Machine-learning estimates, not calculations

According to surrogate r2SCAN+rVV10, the R3̄m NaTmS₂(101̄4)/Fm3̄m SrSe(100) interface has an ideal work of separation (W_sep) of 0.51 J/m^2. At the surrogate r2SCAN+rVV10 level, the P3̄m1 CaMg₂Sb₂(0001)/Immm Sr₂PdO₃(001) interface shows an ideal work of separation (W_sep) of 1.22 J/m^2. According to surrogate r2SCAN+rVV10, the Cmce Bi₂TeO₆(010)/I4̄ Cu₂ZnSnS₄(001) interface has an ideal work of separation (W_sep) of 1.08 J/m^2. According to surrogate r2SCAN+rVV10, I-42m Cu2ZnGeS4(110) on Fm-3m BaO(100) has an ideal work of separation (W_sep) of 0.54 J/m^2. According to surrogate r2SCAN+rVV10, Fm-3m Ag(110) on R-3m LiCoO2(10-14) (remark: this method failed a lab check: work of separation) has an ideal work of separation (W_sep) of 1.16 J/m^2. According to surrogate r2SCAN+rVV10, the Fm3̄m Pt(111)/P6₃/mmc Re(0001) interface has an ideal work of separation (W_sep) of 5.93 J/m^2. At the surrogate r2SCAN+rVV10 level, the P4/mmm NbIr(101)/P6̄2m Pd₂Si(112̄1) interface shows an ideal work of separation (W_sep) of 3.88 J/m^2. At the surrogate r2SCAN+rVV10 level, the Cmcm YSi(001)/I4/mmm TiGa₃(112) interface shows an ideal work of separation (W_sep) of 2.04 J/m^2. According to surrogate r2SCAN+rVV10, the P3̄m1 Ag₂F(101̄0)/I4̄ ZnGa₂Te₄(001) interface (remark: this method failed a lab check: work of separation) has an ideal work of separation (W_sep) of 1.29 J/m^2. At the surrogate r2SCAN+rVV10 level, Mo₂C(110) (ζ-Fe2N structure) with a Pt(001) overlayer (remark: this method has passed no lab check, and failed one on pairs that react) shows a separation work of 4.69 J/m^2. According to surrogate r2SCAN+rVV10, the Fm3̄m Au(111)/P4̄2₁m BaSe₃(001) interface (remark: this method failed a lab check: work of separation) has an ideal work of separation (W_sep) of 0.78 J/m^2. According to surrogate r2SCAN+rVV10, P4/mmm FePd(001) on I4/mcm Cr5B3(101) has an ideal work of separation (W_sep) of 5.88 J/m^2. At the surrogate r2SCAN+rVV10 level, Fd-3m LiZn(100) on I4/mcm Ni2B(101) shows an ideal work of separation (W_sep) of 2.89 J/m^2. At the surrogate r2SCAN+rVV10 level, the Cmcm Pd₃Te₂(010)/I4₁/amd YSi₂(101) interface shows an ideal work of separation (W_sep) of 2.3 J/m^2. According to surrogate r2SCAN+rVV10, the P6/mmm ThNi₂(101̄1)/Fm3̄m Rb₂S(110) interface (remark: this method failed a lab check: work of separation) has an ideal work of separation (W_sep) of 0.83 J/m^2. At the surrogate r2SCAN+rVV10 level, the P4₂/mnm SnO₂(100)/P4₂/ncm AuI(001) interface shows an ideal work of separation (W_sep) of 0.26 J/m^2. According to surrogate r2SCAN+rVV10, YAlO₃(001) (orthorhombic perovskite structure) with an Ir(001) overlayer (remark: this method failed a lab check: a work of adhesion's change between two substrates) has a separation work of 1.91 J/m^2. According to surrogate r2SCAN+rVV10, the Pnma ZrPtGe(001)/P6₃/m PrBr₃(101̄0) interface (remark: this method failed a lab check: work of separation) has an ideal work of separation (W_sep) of 0.57 J/m^2. At the surrogate r2SCAN+rVV10 level, the F4̄3m InSb(110)/Pnma CaZrO₃(001) interface shows an ideal work of separation (W_sep) of 0.55 J/m^2. At the surrogate r2SCAN+rVV10 level, Pnnm CuSe2(010) on Fd-3m LiGa(111) shows an ideal work of separation (W_sep) of 1.94 J/m^2. At the surrogate r2SCAN+rVV10 level, P42/mnm MnO2(100) on Fm-3m GeTe(110) shows an ideal work of separation (W_sep) of 1.04 J/m^2. At the surrogate r2SCAN+rVV10 level, Pm-3m LaPd3(100) on Pmmn Cu3Al(001) shows an ideal work of separation (W_sep) of 3.27 J/m^2. According to surrogate r2SCAN+rVV10, the P3̄m1 Zr₅Te₆(112̄0)/P6/mmm ThNi₂(0001) interface has an ideal work of separation (W_sep) of 2.89 J/m^2. At the surrogate r2SCAN+rVV10 level, the P3̄m1 PtSe₂(0001)/I4₁md NbAs(001) interface shows an ideal work of separation (W_sep) of 2.29 J/m^2. According to surrogate r2SCAN+rVV10, the Pm3̄n Mo₃Ge(111)/P4₂/nmc Nb₄O₅(201) interface has an ideal work of separation (W_sep) of 2.96 J/m^2. According to surrogate r2SCAN+rVV10, the I4/mmm Y₂BiO₂(001)/P4/nmm LiOH(001) interface (remark: this method failed a lab check: work of separation) has an ideal work of separation (W_sep) of 0.91 J/m^2. According to surrogate r2SCAN+rVV10, C2/m Ga4GeO8(001) on I-42d AgAlTe2(110) has an ideal work of separation (W_sep) of 0.92 J/m^2. At the surrogate r2SCAN+rVV10 level, the I4/mmm Rb₂HgO₂(101)/Pnnm CaBr₂(110) interface shows an ideal work of separation (W_sep) of 0.21 J/m^2. At the surrogate r2SCAN+rVV10 level, R-3m NaRhO2(0001) on P63mc GaN(0001)B shows an ideal work of separation (W_sep) of 1.91 J/m^2. At the surrogate r2SCAN+rVV10 level, the Im3̄m K(100)/Fm3̄m BaF₂(111) interface (remark: this method failed a lab check: work of separation) shows an ideal work of separation (W_sep) of 0.23 J/m^2. At the surrogate r2SCAN+rVV10 level, R-3m TlErS2(0001) on C2/m Zn2V2O7(110) shows an ideal work of separation (W_sep) of 0.27 J/m^2. At the surrogate r2SCAN+rVV10 level, the Fm3̄m NdSb(100)/Fd3̄m YIr₂(111) interface shows an ideal work of separation (W_sep) of 2.28 J/m^2.